Ca4O24Sn9Sr2 in P63mc, #186 by ML-r2SCAN meta-GGA -> static relative permittivity 12.1
AsF14Sr2V in Amm2, #38 by ML-r2SCAN meta-GGA -> static relative permittivity 6.6
Na2Nb2O7Sr in I4/mmm, #139 by ML-r2SCAN meta-GGA -> static relative permittivity 90
Li5NaS3 in Imm2, #44 by ML-r2SCAN and r2SCAN+rVV10 -> static relative permittivity 8.7